Tl4MgO3 (Cc) by ML-r²SCAN+SOC -> spin splitting of the valence band 5.83 meV
TbSbSe3 (P21/m) by ML-r²SCAN+SOC -> spin splitting of the valence band 0.00 meV
AgAlF<sub>2</sub>Cl<sub>2</sub> (#1) by ML-r²SCAN+SOC -> spin splitting of the valence band 9.15 meV
Na<sub>2</sub>ScCl<sub>5</sub> (#63) by ML-r²SCAN+SOC -> spin splitting of the valence band 0.00 meV